Estimates, from a fitted model

Lab notebook, p. 12: nickel copper oxide (Ni3CuO) (Pm-3m), ML-estimated lattice parameter = 3.974 ångströms

The room-temperature ML-estimated lattice parameter a of Mn3WH7 (P63/mmc) is 6.79 Å.

cerium neodymium oxide (Ce0.6Nd0.4O1.9) (Fm-3m): ML-estimated lattice parameter = 5.398 Å

The ML-estimated a-axis lattice constant of H6HgN8Zr4 [I4_1/a] is close to 8.70 Å.

The material of interest, potassium manganese magnesium oxide (KMn3Mg2O8) (Fd-3m), has an ML-estimated lattice parameter a of 0.929 nm.

the Tb-Hg compound TbHg2 [P-3m1] has a room-temperature ML-estimated lattice constant a of 4.09 Å.